Machine-learning estimates, not calculations

Within ML-estimated r²SCAN+rVV10, ZnTiO$_{3}$(10$\bar{1}$4) covered by Al(001) (remark: this method failed a lab check: a work of adhesion's change between two substrates) is found to have an interface separation energy of 1.42 J m-2.

AlInP$_{2}$(112) [zincblende (110)] on a CdSnP$_{2}$(110) substrate was studied in ML-estimated r²SCAN+rVV10, where its work of separation per unit area equals 1.74 J m-2.

P4/nmm InBi(102) on P63/mmc CuAlO2(11-20) was studied in ML-estimated r²SCAN+rVV10 (remark: this method failed a lab check: work of separation), where its work of separation per unit area equals 0.61 J m-2.

Within ML-estimated r²SCAN+rVV10, RbIO$_{3}$(11$\bar{2}$0) on a LaTaO$_{4}$(100) substrate is found to have a work of separation per unit area of 0.78 J m-2.